Rough figures, taken from calculations and perturbed at random.

In this work, the E(solute at interface) − E(solute in bulk GaAs) for Cu as an interstitial at the interface of AlAs on GaAs(001) (1.56×10¹⁴ per cm²) at the approximate r²SCAN level is about -0.10 eV.
System: C on Si's site next to a vacancy of N in beta-Si3N4 (P63/m) (remark: C_Si–v_N can rearrange into a lower defect); functional: approximate HSE; Eb (positive = bound) for neutral defects: about 2.78 eV.
This section concerns the complex formed by a substitutional silicon impurity at the aluminum site and a missing arsenic atom in AlAs (aluminum arsenide) (remark: Si_Al–v_As can rearrange into a lower defect), whose metastable (+1/0) level relative to the valence band maximum in approximate r²SCAN is about 0.86 eV.
Checked the approximate r2SCAN+rVV10 with HSE06 band edges band offset VBM(BiOCl) − VBM(LaOI) for 1L-LaOI/1L-BiOCl (remark: this method failed a lab check: barrier for holes) and got about -1.26 eV.
In the approximate r²SCAN description of the complex formed by indium on a lattice site and tin on a lattice site in Si (silicon), the Eb (positive = bound) for In_Si⁻¹ + Sn_Si⁰ → (In_Si-Sn_Si)⁻¹ is -0.55 eV.
Approximate HSE | antimony substituted for nitrogen at the interface of AlN grown on GaN(0001) (areal density 2.85 × 10¹⁴ cm⁻²) | ΔE (substituting for N in bulk AlN, relative to the main interface site) | about 1.87 eV
The approximate r2SCAN+rVV10 with HSE06 band edges functional places the band offset VBM(CaPtO3) − VBM(SrTe) for Cmcm CaPtO3(001) on Fm-3m SrTe(100) at -1.68 eV.
The value we adopt for the approximate HSE Em (3D) of the zinc–vacancy pair moving on the indium sublattice in In2O3 (indium oxide) (Ia-3, bixbyite, -4 charge state) (remark: The guest and the vacancy have formal charges of one sign, so they may repel, and be kept together only by the definition) is about 1.87 eV.
In this work, the (+1/0) level relative to the valence band maximum for a substitutional nitrogen impurity at the selenium site in 2H-tungsten diselenide (remark: at or just beyond a band edge in HSE06) at the approximate HSE level is about 0.0 eV.
Next is platinum hopping between interstitial positions in CaF2 (calcium fluoride) (Fm-3m, fluorite-type, +2 charge state), where approximate HSE puts the Em (3D) at about 1.49 eV.
Applied to the Ta(110) (Im-3m)/LaAlO3(10-14) (R-3c) contact (remark: this method failed a lab check: a barrier's change between two metals on one substrate), approximate r2SCAN+rVV10 with HSE06 band edges gives the electron Schottky barrier as about 1.07 eV.
Going by approximate PBE0, the (+3/+2) level relative to the valence band maximum for the complex formed by a substitutional nitrogen impurity at the oxygen site and a substitutional scandium impurity at the hafnium site in ordered Hf0.5Zr0.5O2 (Pc, ordered arrangement of the alloy atoms) should be about 1.93 eV.
As for S solute in Ti at 600 K, the intergranular segregation free energy with approximate r²SCAN comes out at about -0.19 eV.
